Machine-learning estimates, not calculations

Calculations on Fd-3m LaRh2(110) on Fd-3m La2Zr2O7(110) with ML-predicted r2SCAN+rVV10 (remark: this method failed a lab check: work of separation) yield a work of separation of 1.26 J/m². Calculations on rhombohedral AlF3(10-14) on a cubic C(110) substrate with ML-predicted r2SCAN+rVV10 yield a work of separation of 0.32 J/m². With ML-predicted r2SCAN+rVV10, we obtain for bcc Li(110) on a tetragonal Nb5Ge3(211) substrate a work of separation of 2.05 J/m². With ML-predicted r2SCAN+rVV10, we obtain for rhombohedral PdCoO2(01-15) on a rhombohedral Sb(01-15) substrate a work of separation of 1.96 J/m². Calculations on Pm-3m PrHg(111) on Pm-3m ZrRh3(100) with ML-predicted r2SCAN+rVV10 yield a work of separation of 3.64 J/m². With ML-predicted r2SCAN+rVV10, we obtain for Ni(111) on CoSi(110) (FeSi structure) (remark: this method has passed no lab check, and failed one on pairs that react) a work of separation of 3.9 J/m². With ML-predicted r2SCAN+rVV10, we obtain for cubic LaPd3(100) on a cubic MgSe2(100) substrate (remark: this method failed a lab check: work of separation) a work of separation of 2.28 J/m². Calculations on hexagonal Ti(0001) on a hexagonal Ti2GaC(0001) substrate with ML-predicted r2SCAN+rVV10 yield a work of separation of 4.36 J/m². With ML-predicted r2SCAN+rVV10, we obtain for bcc Na(110) on a cubic SrF2(110) substrate (remark: this method failed a lab check: work of separation) a work of separation of 0.44 J/m². Calculations on cubic BaSnO3(100) on a tetragonal AgLaOS(102) substrate with ML-predicted r2SCAN+rVV10 yield a work of separation of 1.6 J/m². With ML-predicted r2SCAN+rVV10, we obtain for TaN(10-10) [P-62m] on a rhombohedral RbLuO2(10-14) substrate (remark: this method failed a lab check: work of separation) a work of separation of 1.33 J/m². With ML-predicted r2SCAN+rVV10, we obtain for orthorhombic YGe3(021) on an orthorhombic Cu2GeTe3(101) substrate a work of separation of 1.15 J/m². With ML-predicted r2SCAN+rVV10, we obtain for CsCl-type HoHg(110) on a CrB-type TaB(001) substrate a work of separation of 3.02 J/m². With ML-predicted r2SCAN+rVV10, we obtain for Pm-3m BaSnO3(110) on Fddd Sc2Te3(001) a work of separation of 1.44 J/m². Calculations on hexagonal LaSeF(0001) on a rhombohedral BaSnF6(11-20) substrate with ML-predicted r2SCAN+rVV10 yield a work of separation of 0.69 J/m². With ML-predicted r2SCAN+rVV10, we obtain for cubic BaZrO3(110) on a cubic BaSnO3(100) substrate a work of separation of 1.65 J/m². With ML-predicted r2SCAN+rVV10, we obtain for L12 ScRh3(111) on a L12 NbRh3(111) substrate a work of separation of 5.26 J/m². With ML-predicted r2SCAN+rVV10, we obtain for hexagonal Tc(0001) on a pyrochlore Bi2Ir2O7(111) substrate a work of separation of 3.48 J/m². Calculations on Cu3Au(111) deposited on MoN(10−11) with ML-predicted r2SCAN+rVV10 (remark: this method has passed no lab check, and failed one on pairs that react) yield a work of separation of 2.76 J/m². With ML-predicted r2SCAN+rVV10, we obtain for Cmcm SrSn(111) on Pnma Cr3C(011) a work of separation of 2.24 J/m². With ML-predicted r2SCAN+rVV10, we obtain for CuZn(110) deposited on Nb-terminated Nb2AlC(0001) (remark: this method has passed no lab check, and failed one on pairs that react) a work of separation of 4 J/m². With ML-predicted r2SCAN+rVV10, we obtain for monoclinic PbTi3O7(001) on a rhombohedral MgAl2Se4(0001) substrate a work of separation of 0.4 J/m². With ML-predicted r2SCAN+rVV10, we obtain for La(111) deposited on B-terminated VB2(0001) (remark: this method has passed no lab check, and failed one on pairs that react) a work of separation of 4.12 J/m². With ML-predicted r2SCAN+rVV10, we obtain for tetragonal Cr5B3(101) on a hexagonal Sc5Si3(10-10) substrate a work of separation of 4.12 J/m². With ML-predicted r2SCAN+rVV10, we obtain for P4/nmm Ta2Se(001) on Cmcm ZrSi2(001) a work of separation of 0.56 J/m². With ML-predicted r2SCAN+rVV10, we obtain for cubic CdSe(110) on a tetragonal Rb2CaH4(001) substrate a work of separation of 0.36 J/m². Calculations on ε-Cu15Si4(110) on a cubic Mo3Si(110) substrate with ML-predicted r2SCAN+rVV10 yield a work of separation of 4.72 J/m². With ML-predicted r2SCAN+rVV10, we obtain for Fm-3m Al(100) on P6/mmm MgB2(10-11) a work of separation of 2.2 J/m². Calculations on R-3m MoB2(10-14) on I4/mcm Ni2B(101) with ML-predicted r2SCAN+rVV10 yield a work of separation of 3.99 J/m². With ML-predicted r2SCAN+rVV10, we obtain for hexagonal CdS(11-20) on an α-ZnAl2S4(110) substrate a work of separation of 0.57 J/m². Calculations on cubic RuAl(110) on a hexagonal Ru2B3(10-10) substrate with ML-predicted r2SCAN+rVV10 yield a work of separation of 5.03 J/m². Calculations on I4/mcm W5Si3(100) on Pm-3n Cr3Si(100) with ML-predicted r2SCAN+rVV10 yield a work of separation of 3.54 J/m².